Task: estimate the ML-r²SCAN result for monoclinic Nb2In2Pt3 (C2/m, No. 12).
Answer: solar energy absorption of an opaque layer 43.2 %

Q: What does ML-r²SCAN give for tetragonal Co5TaSc2B2 (P4/mbm, No. 127)?
A: The solar energy absorption of an opaque layer is 48.7 %.

Task: estimate the ML-r²SCAN result for tetragonal Ti2BNi3Ga4 (P-4m2, No. 115).
Answer: solar energy absorption of an opaque layer 44.6 %

Task: estimate the ML-r²SCAN result for Hf2Pd2Pt (Immm).
Answer: solar energy absorption of an opaque layer 47.7 %